# Machine-learning estimates

crystal & space group & system & method & result \\
\hline
GdGa2 & Fd-3m & (311) surface & ML-r²SCAN & adsorption energy of H by r2SCAN -0.5 eV \\
Sc2B2Ge & P63/mmc & (10-14) facet & ML-r²SCAN & work function 3.6 eV \\
Rb3TlI4 & I4/mmm & - & ML-HSE06 & predicted band gap 3.8 eV \\
Ca3YSb2 & Immm & - & ML-r2SCAN+rVV10 & formation energy -1.0 eV per atom \\